# Learned estimates of DFT results for possibly hypothetical materials (not simulated directly)

Formula  Space group  Theory  Interband ε2 (2 eV)
Zr2PtSi  P21/m  ML-r²SCAN  16.3